Estimated by a model fitted to DFT

At the ML-predicted HSE06 level, a complex of Al substituting for Hf and K on the Hf site in ferroelectric orthorhombic HfO2 (remark: shallow levels aren't counted) shows a thermodynamic -2/-4 level above the valence band of 2.3 eV.